Output of a DFT surrogate for known or invented materials

We ran ML-r²SCAN on CaZnO2 (Pmn21) (remark: without LO-TO splitting) and found that its highest-frequency Γ mode without LO–TO splitting is 563 cm^-1.
We ran ML-HSE on Sr2TiTa2WO12 (P3) (remark: without LO-TO splitting) and found that its highest-frequency Γ mode without LO–TO splitting is 859 cm^-1.
When Mg2CdTe3 (Cmc21) is calculated with ML-r2SCAN+rVV10 (remark: without LO-TO splitting), the highest-frequency Γ mode without LO–TO splitting is 258 cm^-1.
We ran ML-r2SCAN+U on BaNi3MnO8 (C2/m) (remark: without LO-TO splitting) and found that its highest-frequency Γ mode without LO–TO splitting is 641 cm^-1.
We ran ML-r2SCANh on BaCaLaBiO6 (Pc) (remark: without LO-TO splitting) and found that its highest-frequency Γ mode without LO–TO splitting is 634 cm^-1.
When ordered CaMg0.5Zn0.5Cu14O16 (P4/mmm) is calculated with ML-r²SCAN (remark: without LO-TO splitting), the highest-frequency Γ mode without LO–TO splitting is 642 cm^-1.
When NaBaNdSi3O9 (P212121) is calculated with ML-r2SCAN+U (remark: without LO-TO splitting), the highest-frequency Γ mode without LO–TO splitting is 1090 cm^-1.
When PbTiWO6 (P-31c) is calculated with ML-r²SCAN (remark: without LO-TO splitting), the highest-frequency Γ mode without LO–TO splitting is 780 cm^-1.
When AgCoCrF6 (P312) is calculated with ML-r2SCAN+U (remark: without LO-TO splitting), the highest-frequency Γ mode without LO–TO splitting is 539 cm^-1.
When Bi4MnO7 (C2/m) is calculated with ML-r²SCAN (remark: without LO-TO splitting), the highest-frequency Γ mode without LO–TO splitting is 570 cm^-1.
We ran ML-r²SCAN on Ba4PtS3 (Pm-3m) (remark: without LO-TO splitting) and found that its highest-frequency Γ mode without LO–TO splitting is 179 cm^-1.
When BiVO4 (I41md) is calculated with ML-PBEsol+U (remark: without LO-TO splitting), the highest-frequency Γ mode without LO–TO splitting is 770 cm^-1.
We ran ML-r2SCAN+U on Cs2U3Fe23WO44 (P1) (remark: without LO-TO splitting) and found that its highest-frequency Γ mode without LO–TO splitting is 760 cm^-1.
We ran ML-r2SCAN+rVV10 on ordered Al0.5Ga1.5S5 (C2/m) (remark: without LO-TO splitting) and found that its highest-frequency Γ mode without LO–TO splitting is 526 cm^-1.
We ran ML-r2SCAN+U on Ca3PbCuO6 (R-3c) (remark: without LO-TO splitting) and found that its highest-frequency Γ mode without LO–TO splitting is 589 cm^-1.
We ran ML-r2SCANh on LiCdAlTe3 (Cc) (remark: without LO-TO splitting) and found that its highest-frequency Γ mode without LO–TO splitting is 378 cm^-1.